ML estimates for materials that may not exist (not first-principles results)

PdCu2Sn4 (R-3m, no. 166) | ML-r²SCAN | unscreened Drude plasma energy: 7.04 eV
ScMg2Pd (F-43m, no. 216) | ML-r²SCAN | unscreened Drude plasma energy: 4.47 eV